AgZnVO4 (space group I-4, #82) by ML-r²SCAN -> 66 component of the elastic stiffness tensor in Voigt notation 18.1 GPa
CaSb2Te6 (space group P4_2/mnm, #136) by ML-r²SCAN -> 66 component of the elastic stiffness tensor in Voigt notation 34.5 GPa
Cu2InGe (space group P2_1/m, #11) by ML-r²SCAN -> 66 component of the elastic stiffness tensor in Voigt notation 35.4 GPa
Sr2Cu (space group Pnnm, #58) by ML-r²SCAN -> 66 component of the elastic stiffness tensor in Voigt notation 12.0 GPa